Estimates, from a fitted model

Columns: ML-estimated thermal conductivity [W/(m K)]; ML-estimated shear modulus [GPa]; ML-estimated enthalpy of formation ΔH_f [eV/atom]; ML-estimated Debye temperature [K]; ML-estimated atomic volume [Å³]
Ca3Tl2Ge3Sb2P6 | 1.40 25 -0.48 260 24.4
Si0.69Sn0.31 | 27.6 46 0.05 390 23.8
AlOsSb (F-43m) | 15.4 69 -0.23 310 18.84
Co4P9PrSi3 | 5.8 100 -0.62 560 14.63
Li0.75Rb0.25Br | 0.99 10 -1.88 190 27.4
BeSnSb2 (I-42d) | 8.3 30 -0.01 270 27.2
Na2Ge2O5 (sodium digermanate) | 3.76 30 -2.05 410 13.84
Cd0.7Ba0.3Se (F-43m) | 1.02 17 -1.19 180 29.1
SrY2Al2O7 | 3.96 110 -3.65 660 11.27
BaNaAs | 1.36 21 -0.99 230 30.0
NaEu(TeO4)2 | 3.43 41 -1.87 360 13.28
Cd2Ge | 12.1 26 0.01 230 22.7
Na2TiH6 | 3.78 21 -0.29 490 9.61
Zr1.12Ir0.98Bi0.72Sb0.18 (F-43m) | 4.29 66 -0.86 260 21.0
Se2Co3C2H8O10 (P2_1/c) | 1.88 20 -1.05 350 10.19
ZnH6Br2O3 | 1.14 10 -1.08 240 13.06
Tl9CrTe6 | 0.472 12 -0.29 110 31.1
In3Ga5O12 | 11.0 78 -2.13 500 11.25
NbO0.89N0.99P0.01 | 8.5 130 -1.90 610 10.62
CrGeSe3 | 2.78 22 -0.54 230 22.2
Cd0.88Hg0.12Se | 1.93 16 -0.66 180 28.1
Cs4CdSb2F12 | 0.58 12 -2.68 180 20.3
Ga1.4595In0.6255S3 (Fd-3m) | 1.48 22 -0.88 270 22.1
K2SnAs2H6O8 | 1.24 15 -1.37 300 12.64